Calculated results with some random noise added

Within approximate DFT-HSE06, the Sc_Hf–La_Hf pair in o-HfO₂ (Pca2₁, #29) is found to have a pair binding energy ((La_Hf-Sc_Hf)²⁻ from La_Hf⁻ + Sc_Hf⁻, > 0 is attractive) of -0.09 eV.